Sr2Mg2Ag in I4/mmm, No. 139 by ML-r2SCAN => shear modulus 13.2 GPa